| crystal | symmetry | theory | remark | highest optical phonon frequency at Γ [cm-1] |
|---|---|---|---|---|
| BaGe(VO₄)₂ | C2/m, #12 | ML-r2SCAN0 | without LO-TO splitting | 1019 |